Properties predicted by machine learning for materials that may not exist (not calculations)

NiAl (110)/BaO (001) (rock salt type) interface | ML-r2SCAN+rVV10 with HSE06 band edges | electron barrier: 0.83 eV
Y6CdSnSi8O28 (space group P1), (011) surface plane | ML-r²SCAN | surface energy: 1.13 J/m2
a-Ni0.88Si0.12 (3.218 g/cc) | ML-r2SCAN+rVV10 (remark: a learned potential made the glass) | formation energy: 0.21 eV/atom
Fm-3m LaSb(100) on Pm-3m TlCl(100) | ML-r2SCAN+rVV10 with HSE06 band edges (remark: this method failed a lab check) | electron barrier: 0.36 eV